| Crystal | Space group | System | Functional | Remark | Result |
|---|---|---|---|---|---|
| intermetallic Fe$_{6}$Ga$_{2}$Al | #12 | (010) surface | ML-RPBE | - | E$_{ad}$ of O using RPBE -0.35 eV |
| thallium zinc chloride (Tl$_{2}$ZnCl$_{4}$) | #11 | - | ML-HSE06 | - | predicted band-gap energy 4.57 eV |
| film of cubic CdS(100) on cubic ZnS(100), coincidence cell 2 | - | - | ML-r2SCAN+rVV10 with HSE06 band edges | - | valence band offset (CdS relative to ZnS) -0.11 eV |
| Fd-3m Lu2Ti2O7(110) on I-4 ZnAl2Te4(100) | - | - | ML-r2SCAN+rVV10 | this method failed a lab check | interfacial work of separation 0.20 J/m^2 |
| palladium germanide (Pd$_{4}$Ge) | #2 | (11-1) surface | ML-r2SCAN | - | E$_{vac}$ − E$_{F}$ 4.84 eV |
| amorphous 51SiO$_{2}$–34MgO–15TiO$_{2}$ (mol%) | - | - | ML-r2SCAN | a learned potential made the glass | predicted band gap including tail states 3.18 eV |
| intermetallic La$_{8}$Mn$_{15}$Al$_{4}$V$_{3}$ | #123 | - | ML-r2SCAN | - | shear elastic modulus 34.2 GPa |
| BaLaMg17 | R3m | - | ML-r2SCAN, from the Fermi surface | - | direction-averaged plasma frequency 2.83 eV |